# Surrogate-model predictions for real and hypothetical materials

BaSrYAsSi (space group Cmc2₁)
functional: ML-r2SCAN+rVV10 and r2SCAN
hole polaron binding energy: 21.7 meV

K₉BiP₄S₁₆ (space group P2₁2₁2)
functional: ML-r2SCAN+rVV10 and r2SCAN
hole polaron binding energy: 121 meV

BeCrO₄ (beryllium chromate) (space group Cmcm)
functional: ML-r²SCAN
hole polaron binding energy: 195 meV

BaRaSr4Zr4O14 (space group I4/mmm)
functional: ML-r²SCAN
hole polaron binding energy: 313 meV

C₉H₁₀ClNO₃S (space group P1̄)
functional: ML-r2SCAN+rVV10 and r2SCAN
hole polaron binding energy: 182 meV

Ca₂La₂O₅ (space group P2₁/m)
functional: ML-r²SCAN
hole polaron binding energy: 267 meV

rock-salt potassium hydride
functional: ML-r2SCAN+rVV10 and r2SCAN
hole polaron binding energy: 435 meV

Dy₂Sn₃Te₆ (space group R3̄m)
functional: ML-r2SCAN+rVV10 and r2SCAN
hole polaron binding energy: 10.1 meV